Within ML-r2SCAN meta-GGA, SrCdP2O7 in P21/c is found to have a heat of formation of -2.60 eV atom⁻¹.
Within ML-r2SCAN meta-GGA, Hf21Nb3In4N19 in Ia-3d is found to have a heat of formation of -1.51 eV atom⁻¹.
Within ML-r2SCAN meta-GGA, Mg3Cr2Pt2Se8 in C2/m is found to have a heat of formation of -0.90 eV atom⁻¹.
InGa2AlO6 in C2 was studied in ML-r2SCAN+rVV10, where its heat of formation equals -2.36 eV atom⁻¹.